Approximate values: calculated results with some random noise added.

If you need the E<sub>bind</sub> (neutral defects, energy cost of separating the pair) for a Ge-on-Al substitution neighboring an Y-on-Al substitution (GeAl–YAl) in w-aluminium nitride, approximate hybrid DFT (HSE06) gives about 0.4 eV.
Approximate hybrid DFT (HSE06) puts the E<sub>bind</sub> (neutral defects, energy cost of separating the pair) for a Si-on-Ga substitution neighboring a P-site vacancy (SiGa–VP) in zinc-blende gallium(III) phosphide (remark: Si_Ga–v_P can rearrange into a lower defect; v_P can rearrange into a lower defect) at about 1.62 eV.
Going by approximate hybrid DFT (HSE06), the E<sub>bind</sub> (neutral defects, energy cost of separating the pair) for a Na-on-Zn substitution neighboring a Na-on-Zn substitution (NaZn–NaZn) in zincite (zinc(II) oxide) (remark: a level of Na_Zn may be missing) should be about 0.17 eV.
The approximate hybrid DFT (HSE06) result for the E<sub>bind</sub> (neutral defects, energy cost of separating the pair) of a Ge-on-Al substitution neighboring a N-site vacancy (GeAl–VN) in 2H-aluminium nitride is about 2.63 eV.
Approximate hybrid DFT (HSE06) predicts the E<sub>bind</sub> (neutral defects, energy cost of separating the pair) for a Lu-on-Hf substitution neighboring a N-on-O substitution (LuHf–NO) in monoclinic hafnium dioxide (P2<sub>1</sub>/c) to be 1.39 eV.
Turning to a Ge-on-In substitution neighboring a Mo-on-In substitution (GeIn–MoIn) in bixbyite indium sesquioxide (Ia-3), the approximate hybrid DFT (HSE06) E<sub>bind</sub> (neutral defects, energy cost of separating the pair) amounts to about -0.76 eV.
